ML-DFT (r2SCAN) gives the (143) surface plane of Cr$_4$Mn$_2$Si$_5$ (Ibam, no. 72) an E$_{vac}$ − E$_F$ of 4.49 eV.

ML-r2SCAN+rVV10 predicts that the (1-21) surface of Ti3AuSb5 (P-1) has an E$_{vac}$ − E$_F$ of 4.53 eV.

ML-DFT (r2SCAN) predicts that the (11$\bar{2}$0) surface plane of B$_8$Sn$_6$Ti$_7$ (P6/m, no. 175) has an E$_{vac}$ − E$_F$ of 4.22 eV.

ML-DFT (LDA) predicts that the (012) surface plane of GaP$_3$Y$_2$ (Pnma, no. 62) has an E$_{vac}$ − E$_F$ of 4.21 eV.